{"compound": "ScTlInCoPd3", "space_group": "Pnma", "method": "ML-r2SCAN", "bare plasma frequency ωpl [eV]": 2.88}